Machine-learning estimates, not calculations

* Fddd TiSi2(010) on I4/mcm Mo5Ge3(110): estimated r2SCAN+rVV10 work of separation 3.47 J/m²
* LaRh₂(100)/MgAu(110) interface: estimated r2SCAN+rVV10 work of separation 2.53 J/m²
* P-6m2 NbN(10-10) on Pm-3m BaSnO3(100): estimated r2SCAN+rVV10 (remark: this method failed a lab check: work of separation) work of separation 2.04 J/m²
* Hf₅Te₄(110)/Ta₂Se(001) interface: estimated r2SCAN+rVV10 work of separation 0.57 J/m²